crystal & symmetry & method & estimated E$_g$ [eV] \\
\hline
Ca$_2$MgSe$_3$ & #71 & ML-DFT-HSE06 & 3.2 \\
Sc$_4$Cu$_4$B$_3$P$_4$ & #99 & ML-DFT-HSE06 & 0.0 \\
RbBaYWO6 & P42/mmc & ML-DFT-HSE06 & 3.9 \\
Pb2Te2Se6 & R-3 & ML-HSE06+D3 & 0.7 \\
Sc$_3$Se$_5$ & #2 & ML-DD-r²SCANH with spin-orbit coupling & 1.5 \\
Gd$_2$CuTiO$_6$ & #14 & ML-DFT-HSE06 & 3.1 \\
Li$_4$Mg$_4$WO$_9$ & #44 & ML-DFT-HSE06 & 4.4 \\
Au$_5$In$_2$Al & #8 & ML-DFT-HSE06 & 0.0 \\
Li$_5$V$_4$N$_8$ & #5 & ML-DFT-HSE06 & 1.0 \\
Ag$_5$Au$_8$ & #12 & ML-DFT-HSE06 & 0.0 \\
BaSrLaAlSe5 & Fmmm & ML-DD-r²SCANH with spin-orbit coupling & 2.4 \\
NiAu$_5$In$_4$ & #12 & ML-DFT-HSE06 & 0.0 \\
K$_2$Na$_2$Zn$_2$SnPtSe$_8$ & #15 & ML-DFT-HSE06 & 1.7 \\
CuCdCr$_4$Te$_8$ & #216 & ML-DFT-HSE06 & 0.0 \\
Mg$_2$HgSnSe$_2$S$_2$ & #216 & ML-GW (G0W0 from HSE06) & 1.4 \\
Mg2SiSe4 & I-42m & ML-G0W0 with spin-orbit coupling & 4.5 \\